ML estimates (not first-principles results)

In2MnSnBr2F4 (P21/c), O on F's site by an ML model of the study of a defect (r²SCAN+rVV10, against HSE06's band edges, with one trapped carrier's self-interaction removed) (remark: further charges may be stable) → energy of formation of the defect with the Fermi energy at the gap centre, in the growth limit that favours it 0.18 eV
Sb18Se82 glass by ML-r²SCAN+D3 (remark: a learned potential made the glass) → estimated energy gap excluding band tails 1.12 eV
LaAlxSc1−xO3 (x = 0.5)/NaSbO3 heterostructure grown on LSAT(001) by an ML model of a dielectric-dependent hybrid with spin–orbit coupling (remark: this method failed a lab check) → band offset VBM(first layer) − VBM(second layer) 0.81 eV
MgNi8 (I-4m2, #119) by ML-DFT-PBEsol → estimated electronic band gap 0.00 eV
PON (P1, #1), nitrogen antisite on the oxygen site (N_O) by ML-hybrid DFT (HSE06) (remark: further charges may be stable) → ε(−1/0) − E_v 1.73 eV
CuMgSi2O6 (001) surface (P21/c, #14), from the bulk band edges by ML-DFT (r2SCAN) → ionization energy 6.74 eV
HgCdSi2As4 (Pc), As vacancy by ML-r²SCAN with HSE06 band edges (remark: further charges may be stable) → ε(−1/0) − E_v 0.39 eV
interface between Sc3Mg and HfO2 by ML-DFT (r2SCAN) (remark: a learned potential made the glass) → W_sep (unrelaxed) 3.70 J/m²
SrZr2Al5 (Immm, #71) by ML-DFT (r2SCAN) → estimated electronic band gap 0.00 eV
largely disordered Co3V on amorphous HfO2 with 2 O/nm² between them by ML-DFT (r2SCAN) (remark: a learned potential made the glass; this method failed a lab check) → EWF 4.34 eV
hexagonal AuSn (10-11)/cubic InSb (110) by ML-r²SCAN+rVV10 with HSE06 band edges (remark: this method failed a lab check) → φ_Bn -0.14 eV
Sn4GeSe5 (Pnma, #62) by ML-r²SCAN+rVV10 → formation energy -0.40 eV atom⁻¹
Ba0.5Sr0.5HfO3/PbZrO3 on PrScO3(001) by an ML model of a dielectric-dependent hybrid with spin–orbit coupling (remark: this method failed a lab check) → band offset VBM(first layer) − VBM(second layer) -1.26 eV
Si3N4 (Fd-3m, #227), carbon-for-silicon substitution (C_Si) by ML-hybrid DFT (HSE06) (remark: further charges may be stable) → ε(0/+1) − E_v 0.72 eV
C32H26N2O12 (P-1, #2) by ML-r²SCAN+rVV10 → K_0 15.6 GPa
Na3AlTe3 (P21/c), (001) surface by ML-DFT (r2SCAN) → surface energy 0.21 J/m²